Calculated results with some random noise added

Within approximate HSE06, one Zr atom in place of a host Ga atom adjacent to Be occupying one Ga site in beta-Ga2O3 (C2/m) is found to have a fixed-charge binding energy (q = +1) of 0.27 eV.
Sc substituting for Hf and substitutional La on the Hf site on neighbouring sites in ferroelectric orthorhombic HfO2 was studied in approximate HSE06 (remark: the host may rearrange around La_Hf–Sc_Hf(+2); the host may rearrange around La_Hf–Sc_Hf(+1)), where its transition level above valence band (+2/+1) equals 0.6 eV.
The As_Si substitutional defect paired with a single C vacancy at nearest-neighbour distance in 4H-SiC (P63mc) was studied in approximate HSE06, where its +3/+2 thermodynamic level (from VBM) equals 0.67 eV.
Within approximate HSE06, a Bi atom occupying a Si site next to Bi substituting for Si in diamond cubic Si (Fd-3m) is found to have a location of ε(+2/+1) above the valence band edge of 0.86 eV.
Within approximate HSE06, substitutional C on the N sublattice paired with a P atom occupying a Si site in β-Si3N4 is found to have a ε(+2/+1) measured down from the conduction band edge of 5.33 eV.
Ca on Al's site next to a vacancy of Al in wurtzite AlN (P63mc) was studied in approximate HSE06 (remark: Ca_Al–v_Al(+2) can rearrange into a lower defect; the host may rearrange around Ca_Al–v_Al(+2); Ca_Al–v_Al can rearrange into a lower defect; v_Al can rearrange into a lower defect), where its fixed-charge binding energy for Ca_Al(+1) + v_Al(+1) → Ca_Al–v_Al(+2) equals 1.97 eV.
A nearest-neighbor pair of a N vacancy and Be in place of one B atom in h-BN (P63/mmc) was studied in approximate HSE06, where its defect-pair binding energy for Be_B(0) + v_N(+1) + h⁺ → Be_B–v_N(+2) equals 2.56 eV.
The As_Ga-Si_Ga pair in zinc-blende GaAs was studied in approximate HSE06, where its reaction energy gain for As_Ga(+1) + Si_Ga(+1) → As_Ga–Si_Ga(+2) equals -0.2 eV.
A nearest-neighbor pair of zinc substituting for gallium and substitutional silicon on the gallium sublattice in CuAu-type InGaAs2 (an ordered alloy) was studied in approximate HSE06, where its equilibrium binding energy at mid-gap equals -0.09 eV.
Within approximate HSE06, the Si_Hf-V_Hf pair in Hf0.5Zr0.5O2 in hafnia's polar orthorhombic form, with Hf and Zr in alternate (001) planes (remark: Si_Hf–v_Hf(+1) can rearrange into a lower defect; the host may rearrange around Si_Hf–v_Hf(+1); a lower state of Si_Hf–v_Hf(+1) may be missing; v_Hf(0) can rearrange into a lower defect; the host may rearrange around v_Hf(0); v_Hf can rearrange into a lower defect) is found to have a pair binding energy for a Fermi level at the host's own trapped hole's level of 1.14 eV.
Within approximate HSE06, H at an interstitial site in the first coordination shell of the V_Zn defect in crystalline InGaZnO4, with Ga and Zn ordered in rows (remark: the host may rearrange around v_Zn(0)) is found to have a charge-neutral pair binding energy of 3.83 eV.
Within approximate HSE06, the H interstitial with an interstitial H atom as its nearest neighbour in zircon-type HfSiO4 is found to have a binding energy (positive if they attract) (H_i(+1) + H_i(+1) → H_i–H_i(+2)) of -0.35 eV.
Tin substituting for silicon beside a sulfur atom occupying an oxygen site in α-quartz SiO2 was studied in approximate HSE06 (remark: S_O–Sn_Si(+3) may not be converged; S_O(+2) may not be converged; the host may rearrange around S_O(+2)), where its Fermi-level-dependent binding energy at the valence band's top equals 2.73 eV.
Within approximate HSE06, C on Al's site next to F on O's site in α-Al2O3 (remark: C_Al–F_O can rearrange into a lower defect) is found to have a reaction energy gain for C_Al(+1) + F_O(+1) → C_Al–F_O(+2) of 0.78 eV.